Machine-learning estimates, not calculations

## β-Ga2O3, 1NN complex of a single Lu atom replacing Ga with a vacancy on the Ga sublattice
ML-predicted HSE06 results
binding energy of the complex formed via Lu_Ga(0) + v_Ga(0) → Lu_Ga–v_Ga(0): 0.5 eV